Estimated by a model fitted to DFT

formula  theory  remark  result
Sn(100) on top of Pb(111)  estimated r2SCAN+rVV10  -  separation work 0.98 J m-2
TiAl(101) on LaB6(111) (calcium hexaboride structure)  estimated r2SCAN+rVV10  this method has passed no lab check, and failed one on pairs that react  ideal work of separation (W$_{sep}$) 2.81 J m-2